Estimated by a model fitted to DFT

With ML-predicted r²SCAN+rVV10, we obtain for a MgO (100) [Fm-3m]/CuRhO<sub>2</sub> (01-12) [R-3m] stack an ideal work of separation (W<sub>sep</sub>) of 2.1 J m-2. Calculations on a Co<sub>2</sub>FeAl (110) [Fm-3m]/NbSe<sub>3</sub> (001) [P2<sub>1</sub>/m] stack with ML-predicted r²SCAN+rVV10 yield an ideal work of separation (W<sub>sep</sub>) of 1.9 J m-2. Calculations on a CuMnAs (001) [P4/nmm]/PbTi<sub>3</sub>O<sub>7</sub> (001) [P2<sub>1</sub>/m] stack with ML-predicted r²SCAN+rVV10 (remark: this method failed a lab check: work of separation) yield an ideal work of separation (W<sub>sep</sub>) of 1.2 J m-2. Calculations on a Sm (0001) [P6<sub>3</sub>/mmc]/Mo<sub>3</sub>Si (111) [Pm-3n] stack with ML-predicted r²SCAN+rVV10 yield an ideal work of separation (W<sub>sep</sub>) of 3.7 J m-2. With ML-predicted r²SCAN+rVV10, we obtain for a C (0001) [P6<sub>3</sub>/mmc]/RhSi (111) [P2<sub>1</sub>3] stack an ideal work of separation (W<sub>sep</sub>) of 0.7 J m-2. With ML-predicted r²SCAN+rVV10, we obtain for a GaN (10-10) [P6<sub>3</sub>mc]/CaGeN<sub>2</sub> (110) [I-42d] stack an ideal work of separation (W<sub>sep</sub>) of 1.7 J m-2. With ML-predicted r²SCAN+rVV10, we obtain for a WN (10-10) [P-6m2]/SrZrO<sub>3</sub> (101) [Pnma] stack (remark: this method failed a lab check: work of separation) an ideal work of separation (W<sub>sep</sub>) of 1.8 J m-2. Calculations on a TiSe<sub>2</sub> (0001) [P-3m1]/NiSi (111) [Pnma] stack with ML-predicted r²SCAN+rVV10 yield an ideal work of separation (W<sub>sep</sub>) of 1.3 J m-2. Calculations on a Zr (10-10) [P6<sub>3</sub>/mmc]/CoPt (100) [P4/mmm] stack with ML-predicted r²SCAN+rVV10 yield an ideal work of separation (W<sub>sep</sub>) of 5.1 J m-2. With ML-predicted r²SCAN+rVV10, we obtain for Zr (0001) in contact with Al-terminated Nb<sub>2</sub>AlC (0001) (remark: this method has passed no lab check, and failed one on pairs that react) a separation work of 3.7 J m-2. With ML-predicted r²SCAN+rVV10, we obtain for R-3m Ti5Al2C3(0001) on P-31c Ti3O(0001) an ideal work of separation (W<sub>sep</sub>) of 4.4 J m-2. With ML-predicted r²SCAN+rVV10, we obtain for a V<sub>2</sub>AlC (10-10) [P6<sub>3</sub>/mmc]/Li (110) [Im-3m] stack an ideal work of separation (W<sub>sep</sub>) of 1.6 J m-2. Calculations on a MgTa<sub>2</sub>O<sub>6</sub> (100) [P4<sub>2</sub>/mnm]/NaI (100) [Fm-3m] stack with ML-predicted r²SCAN+rVV10 yield an ideal work of separation (W<sub>sep</sub>) of 0.5 J m-2. With ML-predicted r²SCAN+rVV10, we obtain for P4/mbm Nb3B2(100) on Fm-3m ZrN(100) an ideal work of separation (W<sub>sep</sub>) of 3.6 J m-2. With ML-predicted r²SCAN+rVV10, we obtain for a NbAs (001) [I4<sub>1</sub>md]/Sc<sub>2</sub>C (01-11) [P-3m1] stack an ideal work of separation (W<sub>sep</sub>) of 3 J m-2. With ML-predicted r²SCAN+rVV10, we obtain for an Al (111) [Fm-3m]/LuIr<sub>2</sub> (111) [Fd-3m] stack an ideal work of separation (W<sub>sep</sub>) of 4.1 J m-2. With ML-predicted r²SCAN+rVV10, we obtain for a SiC (110) [F-43m]/Ag<sub>2</sub>BaS<sub>2</sub> (0001) [P-3m1] stack an ideal work of separation (W<sub>sep</sub>) of 1.2 J m-2. With ML-predicted r²SCAN+rVV10, we obtain for an YZn (100) [Pm-3m]/Tm<sub>2</sub>O<sub>2</sub>S (0001) [P-3m1] stack (remark: this method failed a lab check: work of separation) an ideal work of separation (W<sub>sep</sub>) of 2.4 J m-2. With ML-predicted r²SCAN+rVV10, we obtain for a PtCoO<sub>2</sub> (01-12) [R-3m]/HfTe<sub>2</sub> (0001) [P-3m1] stack an ideal work of separation (W<sub>sep</sub>) of 0.6 J m-2. With ML-predicted r²SCAN+rVV10, we obtain for a FeNi<sub>3</sub> (111) [Pm-3m]/LaPt<sub>2</sub> (111) [Fd-3m] stack an ideal work of separation (W<sub>sep</sub>) of 3.2 J m-2. With ML-predicted r²SCAN+rVV10, we obtain for I41/amd CaCrO4(100) on Fm-3m HfO2(111) an ideal work of separation (W<sub>sep</sub>) of 0.9 J m-2. With ML-predicted r²SCAN+rVV10, we obtain for a ScAl<sub>3</sub> (111) [Pm-3m]/NiB (010) [Cmcm] stack an ideal work of separation (W<sub>sep</sub>) of 3 J m-2. Calculations on a Ti<sub>3</sub>Al (0001) [P6<sub>3</sub>/mmc]/HfS<sub>2</sub> (0001) [P-3m1] stack with ML-predicted r²SCAN+rVV10 (remark: this method failed a lab check: work of separation) yield an ideal work of separation (W<sub>sep</sub>) of 1.8 J m-2. Calculations on P63mc GaN(10-10) on F-43m YPtSb(110) with ML-predicted r²SCAN+rVV10 yield an ideal work of separation (W<sub>sep</sub>) of 1.4 J m-2.